Estimates for ideal, clean interfaces

| compound | theory | work of separation [J/m²] |
|---|---|---|
| KCl(100) (Fm-3m)/BaWO4(001) (I4_1/a) interface | surrogate r2SCAN+rVV10 | 0.3 |